formula; symmetry; method; result
K6Rb6AtICl10; C2/m; ML-r2SCAN+rVV10; hole mass 4.5 m_e
AgSeS2O8; C2/m; ML-r2SCAN, averaged at 300 K, over all directions; mean hole mass 3.7 mₑ